A fitted model's guesses for real and hypothetical materials (not first-principles results).

SrRhF6 in Fm-3m by ML-r²SCAN => effective mass of a hole (m*$_{h}$) 9.9 mₑ
ordered Rb$_{1.5}$K$_{0.5}$Po in Pa-3 by ML-DD-r2SCANH with spin-orbit coupling => predicted E$_{g}$ 2.73 eV
amorphous SiO2/HfO2 with an oxide layer of 75% Mg and 25% Y by ML-r²SCAN (remark: a learned potential made the glass; this method failed a lab check; the HfO2 is largely crystalline) => threshold voltage shift ΔV$_{th}$ -0.366 V
strontium metaborate (SrB$_{2}$O$_{4}$) in Cmcm, migration of the oxygen interstitial, ion charge: -2, path: the easiest by ML-HSE06 on a learned potential's paths => activation energy for migration 0.64 eV